Surrogate-model predictions

Calculations on one Li atom in an interstitial position paired with La occupying one Sr site at nearest-neighbour distance in tetragonal SrTiO3 with ML-predicted HSE06 yield a binding energy (positive if they attract) (between neutral defects) of -0.17 eV.
Calculations on the Re_B-Ta_B pair in cubic BAs [F-43m] with ML-estimated HSE06 (remark: shallow levels aren't counted) yield a ε(+1/0) measured down from the conduction band edge of 0.59 eV.
With ML-estimated HSE06, we obtain for a C_Si substitution next to W substituting for Si in hafnon, HfSiO4 a binding energy (positive if they attract) (C_Si(0) + W_Si(0) → C_Si–W_Si(0)) of 0.38 eV.
With surrogate HSE06, we obtain for the 1NN complex of one N atom in an interstitial position with F occupying one O site in alpha-quartz SiO2 [P3221] an energy released by the reaction F_O(+1) + N_i(+1) → F_O–N_i(+2) of -0.92 eV.
With surrogate HSE06, we obtain for a F_O substitution next to interstitial copper in zircon, ZrSiO4 a binding energy of the pair in charge state +2 of -0.18 eV.
Calculations on the nearest-neighbour pair of the La vacancy and Nb on the La sublattice in rhombohedral LaAlO3 with surrogate HSE06 yield a binding energy of the -1 complex of 1.21 eV.
Calculations on Sr at a site normally held by Si with the C monovacancy as its nearest neighbour in 4H-SiC [P63mc] with ML-predicted HSE06 (remark: shallow levels aren't counted) yield an energy of the 0/-1 transition below the conduction band bottom of 0.85 eV.
With estimated HSE06, we obtain for Al on Si's site next to Ga on Si's site in β-Si3N4 an energy released by the reaction Al_Si(0) + Ga_Si(-1) → Al_Si–Ga_Si(-1) of 0.2 eV.
Calculations on the Ca_Ga-V_In pair in InGaZnO4 [P2/m] (an ordered alloy) with estimated HSE06 (remark: shallow levels aren't counted) yield a thermodynamic charge transition level (-3/-4) from the valence band of 2.05 eV.
Calculations on a vacant O site beside As at an O site in Si2N2O [Cmc21] with ML-predicted HSE06 (remark: shallow levels aren't counted) yield a location of ε(-2/-3) above the valence band edge of 6.5 eV.
Calculations on interstitial Be next to interstitial Cl in sapphire (Al2O3) with estimated HSE06 (remark: shallow levels aren't counted) yield a E(+3/+2) − E_VBM of 2.44 eV.
Calculations on Pt migration by the interstitial mechanism in ZrO2 [P42/nmc] (tetragonal, charge 0) with estimated HSE06 yield a migration barrier of 1.49 eV.